ML-r2SCAN+rVV10 predicts that monolayer HfSe2 on Ta2Se has an unrelaxed W_sep of 0.38 J/m2.

ML-r2SCAN+rVV10 predicts that RuO2(110)/monolayer α-In2Se3 (tetrahedral In down) has an unrelaxed W_sep of 0.40 J/m2.

ML-r2SCAN+rVV10 gives In(001)/monolayer PdSe2 an unrelaxed W_sep of 0.68 J/m2.

ML-r2SCAN+rVV10 predicts that Td-WTe2/monolayer HfS2 has an unrelaxed W_sep of 0.25 J/m2.

ML-r2SCAN+rVV10 predicts that Y(0001)/monolayer BiOI has an unrelaxed W_sep of 1.30 J/m2.

ML-r2SCAN+rVV10 gives Mo(111)/monolayer Bi2Te3 an unrelaxed W_sep of 2.90 J/m2.

ML-r2SCAN+rVV10 predicts that monolayer MoSSe (S side down) on Mo(100) has an unrelaxed W_sep of 2.81 J/m2.

ML-r2SCAN+rVV10 predicts that TiSe2/monolayer PtSe2 has an unrelaxed W_sep of 0.28 J/m2.